Machine-learning estimates, not calculations

β-silicon nitride, Mn_Si-B_Si complex | ML-estimated DFT-HSE06 | binding energy (positive if they attract) (B_Si(-1) + Mn_Si(-2) → B_Si–Mn_Si(-3)) -0.88 eV
rutile germanium dioxide (No. 136), diffusion of interstitial Sb, q=+5 | ML-estimated DFT-r2SCAN | migration barrier 2.05 eV
HZO (No. 7), P_O-Ga_Hf complex, ordered alloy structure | estimated DFT-HSE06 | binding energy (positive if they attract) (Fermi level at mid-gap) 1.35 eV
zinc-blende GaP (F-43m), Be on Ga's site next to Li on Ga's site | ML-DFT-HSE06 (remark: shallow levels aren't counted) | transition level below conduction band (-1/-2) 1.74 eV
zinc-blende cadmium telluride (No. 216), diffusion of Cd-site Sn via Cd vacancies, q=-2 | ML-DFT-r2SCAN | migration barrier 1.35 eV
sphalerite zinc selenide, Nb_Zn-Mo_Zn complex | ML-predicted DFT-HSE06 | binding energy (positive if they attract) (Mo_Zn(0) + Nb_Zn(+1) → Mo_Zn–Nb_Zn(+1)) 0.24 eV
hexagonal lanthanum oxide, Oᵢ-C_La complex | ML-estimated DFT-HSE06 | binding energy (positive if they attract) (C_La(+2) + O_i(+2) → C_La–O_i(+4)) 0.06 eV
Cu2O (Pn-3m), S on O's site next to interstitial N | ML-estimated DFT-HSE06 | binding energy (positive if they attract) (between neutral defects) 0.01 eV
monoclinic ZrO2 (P21/c), Ga on Zr's site next to a vacancy of Zr | surrogate DFT-HSE06 (remark: shallow levels aren't counted) | transition level above valence band (-1/-3) 2.08 eV
fluorite-type calcium fluoride (No. 225), diffusion of interstitial Si, q=+2 | ML-estimated DFT-HSE06 | migration barrier 1.42 eV
zinc-blende SiGe (No. 216), H_Si-As_Ge complex, ordered alloy structure | ML-estimated DFT-HSE06 (remark: shallow levels aren't counted) | transition level above valence band (0/-1) 0.15 eV
hexagonal gallium nitride, Nᵢ-Beᵢ complex | ML-DFT-HSE06 (remark: shallow levels aren't counted) | transition level below conduction band (+2/+1) 2.25 eV